ML estimates for known or invented materials (not first-principles results)

Task: estimate the ML-r2SCAN result for SrBe4SnO7 (P63mc) (at 300 K).
Answer: isotopically pure lattice thermal conductivity 10.6 W m⁻¹ K⁻¹

Q: What does ML-r2SCAN give for PrAsO₄ (P2₁/c) (calculated at 300 K)?
A: The isotopically pure lattice thermal conductivity is 3.20 W m⁻¹ K⁻¹.

Task: estimate the ML-r2SCAN+D4 result for Y2MgO4 (P21/m) (temperature: 300).
Answer: mean κ_lat at 300 K with no phonon–isotope scattering (r2SCAN phonon BTE) 4.4 W m⁻¹ K⁻¹

Task: estimate the ML-r2SCAN result for NaCrGeO₄ (P2₁/m) (temperature: 300).
Answer: mean κ_lat at 300 K with no phonon–isotope scattering (r2SCAN phonon BTE) 10.4 W m⁻¹ K⁻¹

Task: estimate the ML-r2SCAN+rVV10 result for CuBSiSe4 (I-4) (at 300 K).
Answer: isotopically pure lattice thermal conductivity 8.3 W m⁻¹ K⁻¹

Q: What does ML-r2SCAN give for CaGeAs₂ (I4̄2d) (calculated at 300 K)?
A: The isotopically pure lattice thermal conductivity is 0.94 W m⁻¹ K⁻¹.

Task: estimate the ML-r2SCAN+rVV10 result for AlSb (P6₃mc) (calculated at 300 K).
Answer: isotopically pure lattice thermal conductivity 49 W m⁻¹ K⁻¹

Task: estimate the ML-r2SCAN result for Al₂Se₅ (C2/m) (calculated at 300 K).
Answer: isotopically pure lattice thermal conductivity 3.8 W m⁻¹ K⁻¹

Task: estimate the ML-r2SCAN result for Sr2WO5 (C2/c).
Answer: mean κ_lat at 300 K with no phonon–isotope scattering (r2SCAN phonon BTE) 2.20 W m⁻¹ K⁻¹

Task: estimate the ML-r2SCAN+D4 result for Hf₂ZrSi₃Te₁₂ (Cmc2₁).
Answer: mean κ_lat at 300 K with no phonon–isotope scattering (r2SCAN phonon BTE) 2.90 W m⁻¹ K⁻¹

Q: What does ML-r2SCAN give for Ho₂Se₃ (Pnma) (calculated at 300 K)?
A: The isotopically pure lattice thermal conductivity is 2.18 W m⁻¹ K⁻¹.

Q: What does ML-r2SCAN give for MgSnAs₂ (I4̄2d) (calculated at 300 K)?
A: The isotopically pure lattice thermal conductivity is 13.8 W m⁻¹ K⁻¹.

Q: What does ML-r2SCAN give for Sm3Y9ScCuW2O26 (Pm)?
A: The mean κ_lat at 300 K with no phonon–isotope scattering (r2SCAN phonon BTE) is 2.12 W m⁻¹ K⁻¹.

Task: estimate the ML-r2SCAN+U result for Ni₂Mn₃O₈ (Pmn2₁) (calculated at 300 K).
Answer: isotopically pure lattice thermal conductivity 22.8 W m⁻¹ K⁻¹

Q: What does ML-r2SCAN give for SrHo₂CuO₅ (Pnma) (calculated at 300 K)?
A: The isotopically pure lattice thermal conductivity is 3.6 W m⁻¹ K⁻¹.

Task: estimate the ML-r2SCAN result for Sr2TaN3 (C2/c) (at 300 K).
Answer: isotopically pure lattice thermal conductivity 2.26 W m⁻¹ K⁻¹

Q: What does ML-r2SCAN+rVV10 give for NaGaGeSi₄As₂ (R3m) (temperature: 300)?
A: The mean κ_lat at 300 K with no phonon–isotope scattering (r2SCAN phonon BTE) is 11.9 W m⁻¹ K⁻¹.

Q: What does ML-r2SCAN+U give for AsO(OH) (Pnma) (calculated at 300 K)?
A: The isotopically pure lattice thermal conductivity is 2.55 W m⁻¹ K⁻¹.

Q: What does ML-r2SCAN give for BaVS3 (Cc) (at 300 K)?
A: The isotopically pure lattice thermal conductivity is 0.99 W m⁻¹ K⁻¹.

Q: What does ML-r2SCAN+rVV10 give for Sr₃SeS₂ (Immm) (calculated at 300 K)?
A: The isotopically pure lattice thermal conductivity is 8.9 W m⁻¹ K⁻¹.

Q: What does ML-r2SCAN+U give for Co₂As₂O₅ (P1̄) (calculated at 300 K)?
A: The isotopically pure lattice thermal conductivity is 2.88 W m⁻¹ K⁻¹.

Task: estimate the ML-r2SCAN+U result for CsVF₃ (P6₃/mmc) (calculated at 300 K).
Answer: isotopically pure lattice thermal conductivity 2.94 W m⁻¹ K⁻¹

Task: estimate the ML-r2SCAN result for Na₂MnGe₂S₆ (Cc).
Answer: mean κ_lat at 300 K with no phonon–isotope scattering (r2SCAN phonon BTE) 0.84 W m⁻¹ K⁻¹

Q: What does ML-r2SCAN give for In₁₀Co₅P₉S₉ (R3̄c) (calculated at 300 K)?
A: The isotopically pure lattice thermal conductivity is 5.9 W m⁻¹ K⁻¹.

Q: What does ML-r2SCAN give for Mg₆Cd₂SeS₇ (I4/mmm)?
A: The mean κ_lat at 300 K with no phonon–isotope scattering (r2SCAN phonon BTE) is 4.2 W m⁻¹ K⁻¹.

Q: What does ML-r2SCAN+rVV10 give for CaGe₄Te₅ (I4/mmm)?
A: The mean κ_lat at 300 K with no phonon–isotope scattering (r2SCAN phonon BTE) is 1.69 W m⁻¹ K⁻¹.

Q: What does ML-r2SCAN+rVV10 give for ZnGa2SnAs2P6 (Pmmm) (at 300 K)?
A: The isotopically pure lattice thermal conductivity is 16.4 W m⁻¹ K⁻¹.

Task: estimate the ML-r2SCAN result for K₂PuTe₃ (C2/m).
Answer: mean κ_lat at 300 K with no phonon–isotope scattering (r2SCAN phonon BTE) 1.08 W m⁻¹ K⁻¹

Q: What does ML-r2SCAN give for BaCa₃Si₄O₁₂ (Pc) (calculated at 300 K)?
A: The isotopically pure lattice thermal conductivity is 1.40 W m⁻¹ K⁻¹.

Q: What does ML-r2SCAN give for SrLa₃TaSiO₁₀ (R3)?
A: The mean κ_lat at 300 K with no phonon–isotope scattering (r2SCAN phonon BTE) is 1.80 W m⁻¹ K⁻¹.

Task: estimate the ML-r2SCAN result for Li₂CuVSe₄ (P4̄2m) (temperature: 300).
Answer: mean κ_lat at 300 K with no phonon–isotope scattering (r2SCAN phonon BTE) 3.7 W m⁻¹ K⁻¹

Q: What does ML-r2SCAN+rVV10 give for SrIn₂P₂ (P6₃/mmc) (calculated at 300 K)?
A: The isotopically pure lattice thermal conductivity is 7.8 W m⁻¹ K⁻¹.